Learned estimates of DFT results (not first-principles results).

With ML-DFT (r2SCAN), we obtain for Ba<sub>3</sub>O<sub>5</sub>SSc<sub>2</sub> [P4/mmm] a m<sub>e</sub>* of 0.67 m₀.
Calculations on Fe<sub>i</sub> in O<sub>11</sub>Ti<sub>4</sub>Y<sub>2</sub> [C2/c] (in the growth that favours it most) with ML-r2SCAN with HSE06 band edges (remark: further charges may be stable) yield a formation energy with the Fermi level at midgap of -0.74 eV.
Calculations on amorphous Fe<sub>68</sub>Hf<sub>21</sub>Al<sub>11</sub> with ML-DFT (r2SCAN) (remark: a learned potential made the glass) yield an energy of formation from the elements of -0.02 eV atom⁻¹.
With ML-r2SCAN+rVV10 with HSE06 band edges, we obtain for Fm-3m ScSb(100) on Imma Zn2SnO4(100) [spinel (110)] (remark: this method failed a lab check) an electron Schottky barrier of -0.07 eV.